All values below are estimates from a machine-learned model of what the named method would give, not calculations or measurements. Some random noise has been added.

Q: What is the ML-HSE06 total binding energy (neutral cluster relative to all its separate neutral parts, positive if bound) for a vacancy with three Zn and one C on neighbouring lattice sites in Ge (Fd-3m)? A: 2.39 eV.
The interstitial trapping energy for a single H interstitial attached to the dopant-decorated vacancy C4V in Si (Fd-3m) (remark: all defects neutral), according to ML-HSE06, is about 3.41 eV.
Applied to the GaIn2V cluster in Si (Fd-3m) (remark: all defects neutral), ML-HSE06 gives the total cluster binding energy as 5.0 eV.
For a pair of adjacent defects in germanium comprising substitutional Ca and a substitutional W atom (remark: all defects neutral), the defect-defect binding energy expected from ML-HSE06 is 1.8 eV.
For reference, the ML-HSE06 association energy (energy released on pairing, with all species neutral) for an interstitial Na atom paired with a single vacancy at nearest-neighbour distance in germanium is about 1.48 eV.
For interstitial Sc next to one Zn atom in place of a host Si atom in silicon (remark: all defects neutral), the pair binding energy expected from ML-HSE06 is about 2.5 eV.
The ML-HSE06 number for the neutral-pair binding energy of one Mn atom in place of a host Ge atom immediately neighbouring an extra Nb atom between lattice sites in germanium is about 2.8 eV.
When an interstitial Pt atom held at a complex of one vacancy and two C on adjoining lattice sites in silicon is treated with ML-HSE06, the interstitial detachment energy (cost of moving the added interstitial far from the cluster, all species neutral) is 4.17 eV.
With the ML-HSE06 functional, the pair binding strength (energy by which the neutral pair lies below its separate neutral constituents) for an extra Zn atom between lattice sites adjacent to the W_i defect in SiGe (F-43m) works out to 0.7 eV.
As for a complex of a single S interstitial and one Cr atom in place of a host Ge atom at nearest-neighbour separation in SiGe, ordered as zinc blende (the real alloy is random) (remark: all defects neutral), the pair binding energy with ML-HSE06 comes out at 1.9 eV.
